Estimated by a model fitted to DFT

formula & method & remark & work of separation [J/m²] \\
\hline
A15 Nb₃Au (110)/trigonal Mg₃Nb₆O₁₁ (112̄0) stack & ML-r²SCAN+rVV10 & this method failed a lab check: work of separation & 3.1 \\
tetragonal V₃B₂ (100)/cubic TaN (100) stack & ML-r²SCAN+rVV10 & - & 4.9 \\
Fdd2 Y3Ge5(011) on Cmce Ga(111) & ML-r²SCAN+rVV10 & - & 1.5 \\
hexagonal Ti (101̄1)/tetragonal MgF₂ (101) stack & ML-r²SCAN+rVV10 & this method failed a lab check: work of separation & 1.2 \\
β′-NbRu (101)/chalcopyrite AgGaTe₂ (110) stack & ML-r²SCAN+rVV10 & this method failed a lab check: work of separation & 2.1 \\
hexagonal Pt₂Si₃ (0001)/pyrite-type CuS₂ (110) stack & ML-r²SCAN+rVV10 & - & 1.4 \\
cubic RuAl (110)/rhombohedral Ca₂AsI (0001) stack & ML-r²SCAN+rVV10 & this method failed a lab check: work of separation & 0.6 \\
I-4 Ni3P(101) on R-3m PtCoO2(01-12) & ML-r²SCAN+rVV10 & - & 2.1 \\
rutile RuO₂ (100)/hexagonal Pd₂Si (101̄0) stack & ML-r²SCAN+rVV10 & - & 2.2 \\
P6/mmm LaZn5(11-21) on Fm-3m YN(100) & ML-r²SCAN+rVV10 & this method failed a lab check: work of separation & 1.5 \\
Ibam Ti6Ge5(010) on C2/c YNbO4(010) & ML-r²SCAN+rVV10 & this method failed a lab check: work of separation & 1.2 \\
orthorhombic VB (010)/tetragonal BaNb₄O₆ (001) stack & ML-r²SCAN+rVV10 & - & 4.6 \\
hexagonal BeO (101̄0)/orthorhombic Ag₂GeO₃ (010) stack & ML-r²SCAN+rVV10 & - & 1.3 \\
orthorhombic BaI₂ (100)/cubic Cu₃TaS₄ (100) stack & ML-r²SCAN+rVV10 & - & 0.5 \\
F-43m CdTe(100) on R-3m CuGaO2(01-12) & ML-r²SCAN+rVV10 & - & 0.4 \\
δ-UO₃ (110)/cubic BAs (110) stack & ML-r²SCAN+rVV10 & - & 1.4 \\
Au (111) on top of MgAl₂O₄ (001) & ML-r²SCAN+rVV10 & this method failed a lab check: a work of adhesion's change between two substrates & 0.7 \\
hexagonal WC (101̄0)/cubic PbS (110) stack & ML-r²SCAN+rVV10 & this method failed a lab check: work of separation & 1.1 \\
hexagonal Sr (0001)/D88 Ti₅Si₃ (0001) stack & ML-r²SCAN+rVV10 & - & 2 \\
columbite MgNb₂O₆ (010)/rhombohedral LaSb₅O₁₂ (101̄4) stack & ML-r²SCAN+rVV10 & - & 0.6 \\
trigonal Ti₂O (0001)/CsCl-type HoHg (111) stack & ML-r²SCAN+rVV10 & - & 3.1 \\
Fm-3m Pb(111) on Fm-3m ThP(100) & ML-r²SCAN+rVV10 & - & 1 \\
cubic Ir (111)/orthorhombic AlTaO₄ (010) stack & ML-r²SCAN+rVV10 & this method failed a lab check: work of separation & 1.4 \\
rutile IrO₂ (100)/C-type Dy₂O₃ (110) stack & ML-r²SCAN+rVV10 & this method failed a lab check: work of separation & 2.1 \\